* Sb₆BaSe₁₀(0001) surface (R3̄m, No. 166), from the bulk band edges: ML-r2SCAN+rVV10 IP 5.3 eV
* EuTiSbO₆(310) surface (C2/m, No. 12), from the bulk band edges: ML-HSE06 IP 8.2 eV
* NiAu₂F₈ (nickel gold fluoride) (P2₁/c, No. 14), (011) surface plane, from the bulk band edges: ML-r2SCAN+U IP 9.7 eV
* GdSc₃O₆ (gadolinium scandium oxide) (Pcca, No. 54), (210) surface plane, from the bulk band edges: ML-HSE06 IP 7.2 eV
* C7H11NO3S (Cc), (010) surface, from the bulk band edges: ML-HSE06 IP 6.7 eV
* WMo₂Te₆ (tungsten molybdenum telluride) (P3m1, No. 156), (101̄3) surface plane, from the bulk band edges: ML-HSE06 IP 5.1 eV
* K₃Fe₂O₄ (potassium iron oxide) (Fdd2, No. 43), (110) surface plane, from the bulk band edges: ML-HSE06 IP 3.0 eV
* Be₂TiO₄ (beryllium titanium oxide) (R3̄, No. 148), (112̄0) surface plane, from the bulk band edges: ML-HSE06 IP 9.2 eV
* Zn₇O₆S(0001) surface (R3, No. 146), from the bulk band edges: ML-r²SCAN IP 6.5 eV
* Rb2RuBr6 (C2/m), (100) surface, from the bulk band edges: ML-HSE06 IP 6.5 eV
* Ni₃Mo₂O₈(SeO₃) (P1̄, No. 2), (001) surface plane, from the bulk band edges: ML-HSE06 IP 7.9 eV
* CaMgF4 (Cmcm), (110) surface, from the bulk band edges: ML-HSE06 IP 9.9 eV
* Ba₂Sc₂O₅ (barium scandium oxide) (Pbam, No. 55), (010) surface plane, from the bulk band edges: ML-r²SCAN IP 3.9 eV
* BaMg6Ga2Sb4As2 (P63/mmc), (10-10) surface, from the bulk band edges: ML-HSE06 IP 4.1 eV
* YNbO₄ (yttrium niobium oxide) (P2/c, No. 13), (010) surface plane, from the bulk band edges: ML-r²SCAN IP 7.8 eV
* BeSi₃As₂(101) surface (Cmc2₁, No. 36), from the bulk band edges: ML-HSE06 IP 5.3 eV